Estimates from a network trained on simulations for possibly hypothetical materials (not simulated directly)

Crystal; Space group; System; Method; Remark; Result
a-SiO2/TbO_x/a-HfO2; -; -; ML-DFT (r2SCAN); "a learned potential made the glass; this method failed a lab check; the HfO2 is largely crystalline"; shift in threshold voltage -0.41 V
Li in contact with β-Ga2O3 (001); -; -; ML-r²SCAN with HSE06 band edges; this method failed a lab check; φBn -0.3 eV
Ga0.375In0.625As/Al0.9375Ga0.0625As0.8125Sb0.1875 interface, coherently strained to (110)-oriented InP; -; -; ML-HSE06+SOC; this method failed a lab check; conduction-band edge of the second layer above that of the first layer 0.9 eV
Y2WN3; P-6m2; -; ML-DFT (r2SCAN); -; estimated bandgap energy 0.0 eV
melt-quenched amorphous Al-Y-Si-O (cation ratio Al:Y:Si = 60:26:14); -; -; ML-DFT (r2SCAN); a learned potential made the glass; estimated Eg including tail states 4.4 eV
Ti3W gate electrode on ZrO2; -; -; ML-DFT (r2SCAN); a learned potential made the glass; unrelaxed work of adhesion 4.3 J/m2
In7AlAs8; F-43m; Si on Al's site; ML-hybrid DFT (HSE06); further charges may be stable; (+1/0) thermodynamic transition level above the valence band edge 0.7 eV
Na3BP2; P21/c; V on Na's site; ML-r²SCAN with HSE06 band edges; further charges may be stable; (0/−1) thermodynamic transition level above the valence band edge 2.1 eV
Sr3ZnPtO6; R-3c; -; ML-hybrid DFT (HSE06); -; high-frequency dielectric constant 4.1
lanthanum in nickel at 600 K; -; -; ML-DFT (r2SCAN); -; GB segregation free energy -2.2 eV
amorphous Hf57Zr43 oxynitride with 54% N; -; -; ML-DFT (r2SCAN); a learned potential made the glass; εs 28
(0 0 1)-oriented AgAu2VTe4 surface; P-42m; -; ML-r²SCAN+rVV10; -; ionization energy 4.3 eV